# Properties predicted by machine learning (not calculations)

Q: What does ML-r2SCAN+rVV10 give for triclinic C12H8BrClN2O4 (P-1, #2)?
A: The effective mass of electrons is 7.2 m₀.

Q: What does ML-DFT-r2SCAN give for K2Cr4SeO9 (P4mm)?
A: The formation enthalpy is -2.03 eV/atom.